# Machine-learning estimates for known or invented materials (not calculations)

| Formula | Functional | Remark | Work of interfacial separation [J m⁻²] |
|---|---|---|---|
| monoclinic Al$_2$O$_3$(100)/cubic RbCaF$_3$(100) stack | ML-r2SCAN+rVV10 | this method failed a lab check | 0.97 |
| tetragonal Sr$_2$TiO$_4$(001)/monoclinic Pt$_5$Se$_4$(10$\bar{2}$) stack | ML-r2SCAN+rVV10 | this method failed a lab check | 0.71 |